Source of all values: a machine-learned model estimating the named method's output, not calculations or measurements. Some random noise has been added.

Estimated neutral binding energy (referenced to the two isolated neutral defects, positive if pairing is favoured) for the first-neighbour pair formed by a vacant O site and substitutional Mn on the Al site in Al2O3 (R-3c) (ML-predicted HSE06): 0.9 eV.
For Mo substituting for Si immediately neighbouring the N-on-C substitution in 4H-SiC, the defect binding energy (pair and separate parts all uncharged, positive means bound) at the ML-predicted HSE06 level of theory is 2.8 eV.
In the ML-predicted HSE06 description of the first-neighbour pair formed by Cl on the O sublattice and substitutional Te on the O site in wurtzite BeO, the binding energy (neutral pair relative to its separate neutral parts, positive if bound) is about -0.9 eV.
For reference, the ML-predicted HSE06 binding energy (separated minus paired, all defects neutral) for Zr at an interstitial site and the F-on-O substitution on neighbouring sites in SrTiO3 is -0.5 eV.
Our ML-predicted HSE06 estimate of the defect-pair binding energy for the nearest-neighbour pair of a single Sn atom replacing Al and Pd at an interstitial site in α-Al2O3 (remark: all defects neutral) is 1.0 eV.
For substitutional Si on the Ce site immediately neighbouring the Pt interstitial in fluorite CeO2, the binding energy (separated minus paired, all defects neutral) expected from ML-predicted HSE06 is 3.6 eV.
We report the ML-predicted HSE06 neutral-state binding energy for one Si atom in place of a host O atom paired with a single O vacancy at nearest-neighbour distance in Hf0.5Zr0.5O2 in hafnia's polar orthorhombic form, with Hf and Zr in alternate (001) planes as about 2.7 eV.
The pair dissociation energy (energy needed to split the neutral pair into isolated neutral defects) that ML-predicted HSE06 assigns to the Sb_Sn substitutional defect as a nearest neighbour of Se at a site normally held by O in rutile SnO2 is -0.1 eV.
If you need the neutral complex binding energy for the first-neighbour pair formed by the Bi-on-N substitution and substitutional Ge on the Al site in wurtzite AlN, ML-predicted HSE06 gives 0.63 eV.
When quartz-type GeO2 containing Mn substituting for Ge and the Cl_i defect as nearest neighbours is treated with ML-predicted HSE06, the binding energy (drop in energy from two distant neutral defects to one neutral pair) is 2.2 eV.
Evaluating the neutral complex binding energy for the first-neighbour pair formed by interstitial Pd and the Ru_B substitutional defect in BAs (F-43m) with ML-predicted HSE06 gives 1.8 eV.
Modelling Pt on the Si sublattice next to an empty O lattice site in α-quartz SiO2 with ML-predicted HSE06, one finds that the binding energy (drop in energy from two distant neutral defects to one neutral pair) is 4.9 eV.
The ML-predicted HSE06 binding energy (energy released when two neutral defects form a neutral pair) for a single N interstitial adjacent to the W_Al substitutional defect in wurtzite AlN is 2.7 eV.
The ML-predicted HSE06 result for the neutral complex binding energy of the Cr_i defect paired with a single Pd interstitial at nearest-neighbour distance in θ-Al2O3 is 1.8 eV.
The predicted association energy (energy released on pairing, with all species neutral) for an interstitial Fe atom and the O monovacancy side by side in In2O3 (Ia-3), using ML-predicted HSE06, is 0.7 eV.
For the V_Mo defect and Se occupying one S site in adjacent positions in the MoS2 (P63/mmc) lattice, the neutral binding energy (referenced to the two isolated neutral defects, positive if pairing is favoured) expected from ML-predicted HSE06 is 0.1 eV.
